The numbers that follow are not calculations or measurements: all are machine-learned estimates of what the specified method would give. Some random noise has been added.

Here the binding energy (positive if they attract) (between neutral defects) for a complex of interstitial Cu and Mg replacing Ga in wurtzite gallium mononitride is given by ML-predicted HSE06 hybrid DFT as 3.2 eV.
Within the ML-predicted HSE06 hybrid DFT approximation, the association energy for neutral defects (positive = bound) for the Cu-Au pair (CuSi–AuGe) in zinc blende Si₀.₅Ge₀.₅ (compositionally ordered alloy) takes the value about 0.8 eV.
System: interstitial Ni sitting between the Y2Au film and the Ge(100) surface (remark: an idealized interface); functional: ML-predicted r2SCAN meta-GGA; bulk-to-interface transfer energy (dopant energy at the best interface site minus that in the semiconductor): about -1.8 eV.
Using ML-predicted HSE06 hybrid DFT, we find that the pairing energy for neutral pair from neutral constituents (positive if bound) for a vacant C site adjacent to the Au interstitial in 3C-SiC (F$\bar{4}$3m) is 7.3 eV.
The ML-predicted HSE06 hybrid DFT result for the binding energy (positive if they attract) (between neutral defects) of silicon-site strontium paired with the hafnium interstitial in β-silicon nitride is 9.9 eV.
With the ML-predicted r2SCAN meta-GGA functional, the interfacial segregation energy for an interstitial O atom at the boundary between Ge(100) and a film of LaZn5 (remark: an idealized interface) works out to about -1.65 eV.
For the E_bind for neutral defects (> 0 is attractive) for vanadium on the silicon site neighboring strontium on the germanium site in zinc-blende Si0.5Ge0.5 (ordered alloy), the ML-predicted HSE06 hybrid DFT value is 3.0 eV.
